Machine-learning estimates, not calculations

| crystal | theory | remark | work of separation W_sep [J m⁻²] |
|---|---|---|---|
| hexagonal Ta3AlC2(0001)/hexagonal Ti2AlC(0001) interface | surrogate r2SCAN+rVV10 | - | 5.59 |
| Sb(0001)/rutile-type IrO2(101) | surrogate r2SCAN+rVV10 | this method has passed no lab check, and failed one on pairs that react | 1.05 |
| tetragonal Ni3P(110)/chalcopyrite CuAlTe2(001) interface | surrogate r2SCAN+rVV10 | this method failed a lab check: work of separation | 0.63 |
| Fd-3m NdPt2(100) on P4/mmm TaRu(110) | surrogate r2SCAN+rVV10 | - | 3.99 |